Estimates for ideal, clean interfaces

ML-r2SCAN+rVV10 run on P6/mmm LaCu2(10-10) on P212121 Ag2GeO3(010) (remark: this method failed a lab check: work of separation) finished: W_sep = 3.41 J/m2
ML-r2SCAN+rVV10 run on AlF3(11-20)/Sr2Nb2O7(010) interface finished: W_sep = 0.77 J/m2
ML-r2SCAN+rVV10 run on HfMo2(100)/YGe(001) interface finished: W_sep = 3.13 J/m2
ML-r2SCAN+rVV10 run on Fm-3m TaC(100) on P212121 BaGeO3(001) (remark: this method failed a lab check: work of separation) finished: W_sep = 0.82 J/m2